Surrogate-model predictions

crystal; space group; system; theory; remark; result
α-Al2O3; R-3c; first-neighbour pair formed by the S-on-O substitution and the Ga-on-Al substitution; ML-predicted HSE06; -; stabilization energy of the pair in Ga_Al(0) + S_O(+4) → Ga_Al–S_O(+4) 0.47 eV
ordered zincblende Si0.5Ge0.5; F-43m; vanadium diffusing interstitially, doubly positive; ML-HSE06; -; migration barrier 1.49 eV
rutile GeO2; -; +1 state of the B interstitial; ML-HSE06; -; migration energy 1.34 eV
germanium; -; In at a Ge site next to a Mn_i interstitial; surrogate HSE06; -; defect-pair binding energy for In_Ge(-1) + Mn_i(+1) → In_Ge–Mn_i(0) 0.55 eV
zinc-blende InP; F-43m; substitutional O on the P sublattice paired with a K interstitial; estimated HSE06; -; energy released by the reaction O_P(0) + K_i(+1) + e⁻ → O_P–K_i(0) 0.57 eV
bixbyite In2O3; -; substitutional calcium on the indium sublattice next to silicon at an indium site; ML-predicted HSE06; -; charge-conserving binding energy for Ca_In(+1) + Si_In(+1) → Ca_In–Si_In(+2) 0.77 eV
bulk 2H-MoS2; -; F substituting for S paired with a Re atom occupying a Mo site; ML-estimated HSE06; shallow levels aren't counted; ε(+1/0) above the valence band maximum 0.53 eV
4H-SiC; P63mc; nearest-neighbour configuration of a single Zn atom replacing Si and F at an interstitial site; estimated HSE06; shallow levels aren't counted; transition level for -1/-3 relative to the VBM 2.21 eV
β-Ga2O3; C2/m; Fe_Ga substitution next to Hf on the Ga site; ML-predicted HSE06; shallow levels aren't counted; charge transition level (+1/0) below the conduction band minimum 0.94 eV
Sc2O3; Ia-3; C on interstitial sites in the +2 charge state, bixbyite; estimated r2SCAN; -; migration barrier 1.77 eV
Cu2O; Pn-3m; interstitial N diffusion, cuprite, charge -1; surrogate r2SCAN; -; migration barrier 0.8 eV
zinc-blende GaAs; -; Fe on interstitial sites [+2]; ML-estimated HSE06; -; kinetic barrier to long-range diffusion 0.63 eV
zinc-blende ZnTe; -; Mg on the Zn site paired with an extra, interstitial Be atom; surrogate HSE06; -; fixed-charge binding energy (q = 0) 0.16 eV
monoclinic ZrO2; -; vacancy of Zr next to interstitial Cr; ML-predicted HSE06; -; binding energy of the -1 complex 5.05 eV
crystalline InGaZnO4, with Ga and Zn ordered in rows; -; W on In's site next to interstitial K; ML-HSE06; -; reaction energy gain for W_In(+2) + K_i(+1) → W_In–K_i(+3) -0.57 eV
wurtzite GaN; -; Be_Ga-Y_Ga complex; ML-HSE06; -; charge-conserving binding energy for Be_Ga(-1) + Y_Ga(0) → Be_Ga–Y_Ga(-1) 0.2 eV